These calculated values have been blurred a little, so none is exact

Formula & Space group & System & Functional & Remark & Result \\
\hline
monoclinic HfO2 & P21/c & single Al atom replacing Hf paired with the Nb-on-Hf substitution at nearest-neighbour distance & approximate HSE06 & - & complex binding energy, Al_Hf(0) + Nb_Hf(+1) → Al_Hf–Nb_Hf(+1) -0.09 eV \\
Hf0.5Zr0.5O2 in hafnia's polar orthorhombic form, with Hf and Zr in alternate (001) planes & - & complex of substitutional tungsten on the hafnium sublattice and a missing zirconium atom & approximate HSE06 & v_Zr can rearrange into a lower defect; a level of W_Hf–v_Zr may be missing & pair binding energy for a Fermi level at mid-gap 1.45 eV \\